All values below are estimates from a machine-learned model of what the named method would give, not calculations or measurements. Some random noise has been added.

Evaluating the binding energy of the added interstitial for the defect in Si (Fd-3m) made by adding an interstitial Al atom to the vacancy-centred Bi2V cluster (remark: all defects neutral) with estimated HSE06 gives 4.0 eV.
Turning to Ru at an interstitial site and Sr on the Si sublattice on neighbouring sites in SiGe, ordered as zinc blende (the real alloy is random) (remark: all defects neutral), the estimated HSE06 pair binding energy amounts to about 2.0 eV.
The sequential binding energy (energy with which the preformed neutral cluster holds one further neutral interstitial) that estimated HSE06 assigns to one Au atom in an interstitial position bound to a cluster of one As substituted next to a vacancy in Ge is 4.8 eV.
Note on a complex of one Li atom in an interstitial position and a single Ta interstitial at nearest-neighbour separation in SiGe: pair binding energy (neutral charge states, negative if unbound) with estimated HSE06 is about 0.91 eV.
According to estimated HSE06, the total binding energy (neutral cluster relative to all its separate neutral parts, positive if bound) for a vacancy with two Ga and one Sn on neighbouring lattice sites in germanium equals 1.8 eV.
In this work, the capture energy (drop in energy on adding one neutral interstitial to the neutral cluster) for interstitial S bound to a vacancy decorated with four Te on adjacent substitutional sites in Si (Fd-3m) at the estimated HSE06 level is 0.5 eV.
Question: For SiGe (F-43m) with Cu at an interstitial site sitting right next to a single P atom replacing Si, what is the defect-pair binding energy (all species neutral, positive for attraction) in estimated HSE06? Answer: about 0.3 eV.
If estimated HSE06 is used for the 1NN complex of Zn substituting for Ge with Nb occupying one Ge site in germanium, the resulting binding energy (drop in energy from two distant neutral defects to one neutral pair) is 0.7 eV.
For the first-neighbour pair formed by an interstitial Ti atom and the Pd_i defect in germanium, the neutral-pair binding energy expected from estimated HSE06 is about 1.30 eV.
Estimated HSE06 puts the interstitial binding energy (relative to the existing neutral cluster and a distant neutral interstitial, positive if bound) for the complex formed when interstitial Li joins a monovacancy with one Si substituted in its first shell in germanium at 1.99 eV.
The neutral-pair binding energy for a complex of the Na interstitial and the Nb_Si substitutional defect at nearest-neighbour separation in SiGe, ordered as zinc blende (the real alloy is random), according to estimated HSE06, is 1.5 eV.
Estimated HSE06 puts the binding energy (cost of moving the two defects far apart, all species neutral) for the Cl_i defect and Au on the Si sublattice on neighbouring sites in Si at about 0.6 eV.
Based on estimated HSE06, the capture energy (drop in energy on adding one neutral interstitial to the neutral cluster) for one Fe atom in an interstitial position attached to a cluster of two As substituted next to a vacancy in germanium is estimated at 3.66 eV.
